# Neural-network predictions for materials that may not exist

According to ML-r²SCAN and r²SCAN+rVV10, Al3TlSbAs3 [Imm2] has an ε_inf of 11.0.
According to ML-hybrid DFT (HSE06), AgBiW2O8 [C2/m] has an ε_inf of 4.81.